Estimates from a network trained on simulations for materials that may not exist (not simulated directly):

Ca-Au-Al compound Ca<sub>2</sub>Au<sub>7</sub>Al<sub>3</sub> [P-6m2], (0001) slab by ML-DFT-r2SCAN => work function φ 3.81 eV
NiCu2Si2 [I4/mmm], (102) surface by ML-DFT-r2SCAN => work function φ 4.70 eV
Au-In compound Au<sub>4</sub>In [Cmmm], (010) slab by ML-DFT-r2SCAN => work function φ 4.78 eV
Ca-Ni-Sn compound Ca<sub>3</sub>NiSn<sub>3</sub> [C2/m], (20-1) slab by ML-DFT-r2SCAN => work function φ 2.71 eV
IrGa3 [Pm-3m], (100) surface by ML-DFT-r2SCAN => work function φ 4.31 eV
In-Na compound InNa<sub>2</sub> [I4/mcm], (111) slab by ML-DFT-r2SCAN => work function φ 2.67 eV
Ba-Cd-In-Pt compound Ba<sub>15</sub>CdIn<sub>5</sub>Pt [I-4m2], (001) slab by ML-DFT-r2SCAN => work function φ 2.44 eV
niobium disilicide (NbSi<sub>2</sub>) [P6<sub>2</sub>22], (10-10) slab by ML-DFT-r2SCAN => work function φ 3.90 eV
ZrSc<sub>7</sub>SiS<sub>7</sub> [P-1], (001) slab by ML-DFT-PBEsol => work function φ 3.22 eV
AuAg [P4/mmm], (001) surface by ML-r2SCAN+rVV10 => work function φ 4.63 eV
scandium zirconium gallium boride (Sc<sub>2</sub>ZrGa<sub>5</sub>B<sub>2</sub>) [P4/mbm], (100) slab by ML-DFT-r2SCAN => work function φ 4.17 eV
Ag3SiO4 [C2/c], (110) surface by ML-DFT-r2SCAN => work function φ 5.85 eV
Cu2TiTe4 [Imma], (101) surface by ML-DFT-r2SCAN => work function φ 5.05 eV
calcium copper gallium telluride (CaCu<sub>3</sub>GaTe<sub>2</sub>) [P2<sub>1</sub>/m], (013) slab by ML-DFT-r2SCAN => work function φ 3.98 eV
Mn-Cu-Ga compound MnCuGa<sub>2</sub> [P4/mmm], (100) slab by ML-DFT-r2SCAN => work function φ 4.37 eV
Fe-Co-Ga compound Fe<sub>8</sub>Co<sub>2</sub>Ga [C2/m], (201) slab by ML-DFT-r2SCAN => work function φ 4.15 eV